Properties predicted by machine learning for materials that may not exist.

## NiTeAs2Pd3 (space group I213, no. 199)
ML-PBEsol+SOC results
ρ(300 K): 43.6 uOhm cm

## CaNiIn2 (space group Cmcm, no. 63)
ML-r2SCAN meta-GGA results
ρ(300 K): 15.1 uOhm cm

## IrIn3 (space group P42/mnm, no. 136)
ML-r2SCAN meta-GGA results
ρ(300 K): 75 uOhm cm

## ZrNbSi2 (space group P-6m2, no. 187)
ML-r2SCAN meta-GGA results
ρ(300 K): 37.2 uOhm cm

## Ti4CAs3 (space group P63/mmc, no. 194)
ML-r2SCAN meta-GGA results
ρ(300 K): 51 uOhm cm

## RhPd2In6 (space group P-3m1, no. 164)
ML-DFT (PBEsol) results
ρ(300 K): 8.8 uOhm cm

## rock-salt thorium monoselenide
ML-PBEsol+SOC results
ρ(300 K): 19.8 uOhm cm

## Ba8Mg (space group Cm, no. 8)
ML-r2SCAN meta-GGA results
ρ(300 K): 101 uOhm cm